ML estimates for real and hypothetical materials (not first-principles results)

Ta$_{0.77}$Sn$_{0.18}$Nb$_{0.05}$ amorphous alloy / ML-DFT (r2SCAN) (remark: a learned potential made the glass) / formation energy E$_{f}$: 0.16 eV per atom
AgUO$_{2}$(NO$_{3}$) (Pbcn) / ML-DFT (r2SCAN) / static dielectric constant: 9.8
RhPd7 (Fm-3m), (111) surface / ML-RPBE / RPBE adsorption energy of C: 1.86 eV
bilayer Cr$_{3}$S$_{4}$ / ML-r²SCAN+rVV10 (remark: this method failed a lab check) / ideal work of separation: 0.366 J m-2
InAl$_{7}$O$_{12}$ (P-1), native In interstitial / ML-r²SCAN with HSE06 band edges (remark: further charges may be stable) / ε(+1/0) − E$_{v}$: 5.21 eV
a-Ta$_{0.62}$K$_{0.19}$Zr$_{0.19}$O$_{x}$ / ML-r²SCAN with HSE06's shift (remark: a learned potential made the glass; this method failed a lab check) / predicted Tauc gap: 4.75 eV
YbNbO$_{4}$ (I4$_{1}$/amd) / ML-DFT (r2SCAN) / predicted VBM–CBM gap: 0.82 eV
Sr2AuSn3 (Fmmm) / ML-DFT (r2SCAN) / predicted VBM–CBM gap: 0.00 eV
AgTaO$_{3}$/KTaO$_{3}$ (substrate: SrZr$_{0.25}$Sn$_{0.75}$O$_{3}$(001)) / an ML model of a dielectric-dependent hybrid + SOC (remark: this method failed a lab check) / electron barrier from AgTaO$_{3}$ into KTaO$_{3}$: -0.11 eV
Zn9In2GaP3S9 (Imma), (101) surface, from the bulk band edges / ML-r²SCAN+rVV10 / VBM depth below vacuum: 5.70 eV
PbTiO$_{3}$/CaZrO$_{3}$ (substrate: Na$_{0.5}$Ag$_{0.5}$NbO$_{3}$(001)) / an ML model of a dielectric-dependent hybrid + SOC (remark: this method failed a lab check) / electron barrier from PbTiO$_{3}$ into CaZrO$_{3}$: 2.34 eV
amorphous silicon yttrium magnesium oxynitride (Si$_{0.57}$Y$_{0.26}$Mg$_{0.17}$O$_{1.016}$N$_{0.456}$) / an ML model of a learned potential / ρ: 3.50 g/cm³
Cd$_{3}$SeTe$_{2}$ (Cmc2$_{1}$), (110) surface plane / ML-r²SCAN+rVV10 / surface formation energy: 0.35 J m-2
La2IrSn8 (P4/mmm), (102) surface / ML-DFT (r2SCAN) / workfunction: 3.87 eV
amorphous indium zinc tin oxide (Zn/(In+Zn+Sn) = 0.38, Sn/(In+Zn+Sn) = 0.19) / ML-r²SCAN+rVV10 (remark: a learned potential made the glass) / formation energy E$_{f}$: -1.70 eV per atom
Y$_{6}$As$_{3}$TeSe$_{2}$ (C2/m) / ML-r²SCAN+rVV10 / predicted VBM–CBM gap: 0.00 eV
LaY$_{2}$GaC (P4/mmm) / ML-DFT (r2SCAN) / plasma energy: 1.27 eV
PbClF(001)/SiGe(110) interface / ML-r²SCAN+rVV10 with HSE06 band edges / hole barrier from PbClF into SiGe: -3.18 eV
1L GeS contacted by TaN(100) / ML-r²SCAN+rVV10 / W$_{ad}$ (unrelaxed): 2.70 J m-2
BiOF(001)/SrN$_{2}$O$_{6}$(110) interface / ML-r²SCAN+rVV10 with HSE06 band edges / hole barrier from BiOF into SrN$_{2}$O$_{6}$: 1.26 eV
In$_{2}$Se$_{3}$(10-10)/rhombohedral Al$_{2}$O$_{3}$(01-12) interface / ML-r²SCAN+rVV10 with HSE06 band edges / hole barrier from In$_{2}$Se$_{3}$ into Al$_{2}$O$_{3}$: 2.56 eV
C$_{12}$H$_{10}$FeN$_{4}$Se$_{10}$ (C2/c) / ML-r²SCAN+rVV10 / effective mass of electrons: 2.30 m₀
BaCa$_{2}$MoO$_{6}$ (R-3) / ML-DFT (r2SCAN) (remark: without LO-TO splitting) / highest phonon wavenumber at q = 0 (without LO–TO splitting): 764 1/cm
NaC$_{6}$O$_{4}$N$_{6}$H$_{4}$ (C2/m) / ML-hybrid DFT (HSE06) / predicted VBM–CBM gap: 1.80 eV
film of V$_{3}$Ge on InP(110) / ML-r²SCAN with HSE06 band edges (remark: this method failed a lab check) / E$_{c}$ − E$_{F}$ at the interface: 0.34 eV
GaInN$_{2}$ (Pmc2$_{1}$), Sn on the Ga site / ML-DD-RSH-CAM (remark: further charges may be stable) / ε(0/−1) − E$_{v}$: 2.34 eV
NiAl(110)/Ta$_{2}$O$_{5}$(111) / ML-r²SCAN+rVV10 (remark: this method failed a lab check) / work of separation W$_{sep}$: 0.91 J m-2
Sc$_{6}$Sn$_{2}$BrCl$_{3}$O$_{4}$ (F-43m), (100) surface plane / ML-DFT (r2SCAN) / workfunction: 3.68 eV
Sc (P6$_{3}$/mmc), Se as a dilute alloying solute / ML-DFT (r2SCAN) / solution energy E$_{sol}$ (elemental solute reference): -2.01 eV
Ba$_{3}$AcCoO$_{6}$ (R-3c), Co/Ac site exchange, charge: 0 / ML-DFT (r2SCAN) / energy cost of swapping two nearby atoms: 2.73 eV
C$_{24}$H$_{16}$As$_{2}$N$_{8}$Pt (P-1) / ML-r²SCAN+rVV10 / effective hole mass: 4.8 m₀
Sr$_{2}$SnO$_{4}$ (I4/mmm), neutral O vacancy, under oxygen-rich conditions / ML-DFT (r2SCAN) / E$_{form}$: 4.62 eV